Formula  Symmetry  System  Theory  Remark  Result
V2WSe7  P21  -  ML-r2SCAN+U+rVV10  -  E_form -0.63 eV atom⁻¹
Y₂NH₃  Pc  substitutional Cr on the H site  ML-r2SCAN with HSE06 band edges  further charges may be stable  transition level ε(0/1+) measured from the VBM 1.37 eV
(211) GdOs₂Al₂B surface  P4/mmm  -  ML-BEEF-vdW, on RPBE's structures  -  adsorption energy ΔE_ads of CO calculated with the BEEF-vdW functional -2.34 eV
La₃YS₆  R3̄  -  ML-r2SCAN+rVV10  -  incompressibility 63 GPa
amorphous SiO2/HfO2 with an oxide layer of 50% Ce and 50% Ga  -  -  ML-r²SCAN  a learned potential made the glass; this method failed a lab check; the HfO2 is largely crystalline  Vth shift -0.279 V
Zn0.375Cd0.625Se/In0.75Ga0.25As0.625P0.375 on InP(001)  -  -  ML-HSE06+SOC  this method failed a lab check  conduction band offset (second layer relative to the first layer) -0.12 eV
KTaO₃/PbSnO₃ on SrTiO₃(001)  -  -  an ML model of a dielectric-dependent hybrid+SOC  this method failed a lab check  valence band offset (first layer relative to the second layer) -0.75 eV
CdTiO3  Pna21  -  ML-r2SCAN+rVV10  -  estimated energy band gap 2.82 eV
CdP₂  P4₃2₁2  substitutional O on the P site, in the growth regime where the defect forms most readily  ML-r2SCAN with HSE06 band edges  further charges may be stable  midgap formation energy 2.27 eV
non-crystalline H₂₆N₃₇W₃₇ (density 2.553 g/cm³)  -  -  ML-r2SCAN+rVV10  a learned potential made the glass  formation energy -0.15 eV atom⁻¹
Mn₃V₄Co₃O₁₆  P4₃32  -  ML-r2SCAN+U  -  effective mass (holes) 11.7 m0
Ge₃Te₂SeS₃  I2₁3  -  ML-r²SCAN  -  r2SCAN electronic dielectric constant 5.78